Machine-learning estimates, not calculations

P-3m1 Sb2Te(0001) on P42/ncm AuI(001) by ML-r²SCAN+rVV10 (remark: this method failed a lab check: work of separation) → work of separation 0.21 J/m²
Ti (0001) deposited on Li2SiO3 (100) by ML-r²SCAN+rVV10 (remark: this method failed a lab check: a work of adhesion's change between two substrates) → work of separation 1 J/m²
TiSi2 (010) [Cmcm]/orthorhombic AgCuS (010) interface by ML-r²SCAN+rVV10 (remark: this method failed a lab check: work of separation) → work of separation 2.03 J/m²
orthorhombic Cr3C2 (001)/orthorhombic antiperovskite Ba3GeO (010) interface by ML-r²SCAN+rVV10 (remark: this method failed a lab check: work of separation) → work of separation 1.44 J/m²
orthorhombic BaCl2 (100)/zinc-blende ZnTe (110) interface by ML-r²SCAN+rVV10 → work of separation 0.36 J/m²
P4/mmm FePt(100) on Pm-3m VTc(111) by ML-r²SCAN+rVV10 → work of separation 5.24 J/m²
cubic Co2MnGa (110)/cubic ZnGa2O4 (100) interface by ML-r²SCAN+rVV10 (remark: this method failed a lab check: work of separation) → work of separation 2.33 J/m²
TiSi2 (010) [Fddd]/orthorhombic CaBr2 (110) interface by ML-r²SCAN+rVV10 (remark: this method failed a lab check: work of separation) → work of separation 0.48 J/m²
hexagonal Ru (10-10)/rhombohedral Cs2O (0001) interface by ML-r²SCAN+rVV10 (remark: this method failed a lab check: work of separation) → work of separation 0.9 J/m²
L21 Co2MnAl (110)/tetragonal Cr5B3 (001) interface by ML-r²SCAN+rVV10 → work of separation 5.21 J/m²
tetragonal TlInTe2 (110)/fluorite-type HgF2 (111) interface by ML-r²SCAN+rVV10 → work of separation 1.32 J/m²
P6422 TaSi2(10-10) on I4/mmm Ca4Sb2O(001) by ML-r²SCAN+rVV10 (remark: this method failed a lab check: work of separation) → work of separation 1.48 J/m²
Fm-3m TiN(100) on P63/mmc AlTi4N3(0001) by ML-r²SCAN+rVV10 → work of separation 3.15 J/m²
cubic ZrMo2 (110)/fcc Al (111) interface by ML-r²SCAN+rVV10 → work of separation 4.04 J/m²
Pm-3m TmMg(110) on Fm-3m ScSe(100) by ML-r²SCAN+rVV10 → work of separation 1.48 J/m²
CrB-type TaB (111)/rhombohedral HgIn (11-20) interface by ML-r²SCAN+rVV10 → work of separation 2.15 J/m²
Ag (001) deposited on AlF3 (11−20) by ML-r²SCAN+rVV10 (remark: this method failed a lab check: a work of adhesion's change between two substrates) → work of separation 0.31 J/m²
TiSi2 (010) [Fddd]/wurtzite-derived Mg2PN3 (100) interface by ML-r²SCAN+rVV10 (remark: this method failed a lab check: work of separation) → work of separation 1.17 J/m²
β′-TaRu (101)/tetragonal Ta5Si3 (110) interface by ML-r²SCAN+rVV10 → work of separation 4.51 J/m²
hexagonal YB2 (10-10)/cubic GaP (111)A interface by ML-r²SCAN+rVV10 (remark: this method failed a lab check: work of separation) → work of separation 2.86 J/m²
orthorhombic IrSi (011)/CsCl-type LiTl (100) interface by ML-r²SCAN+rVV10 → work of separation 2.13 J/m²
monoclinic Ir4Si5 (001)/chalcopyrite CaGeN2 (110) interface by ML-r²SCAN+rVV10 (remark: this method failed a lab check: work of separation) → work of separation 2.61 J/m²
I-4 ZnAl2Se4(001) on Ia-3 Pr2O3(100) by ML-r²SCAN+rVV10 → work of separation 1.56 J/m²
fcc Al (100)/D022 NbGa3 (101) interface by ML-r²SCAN+rVV10 → work of separation 2.47 J/m²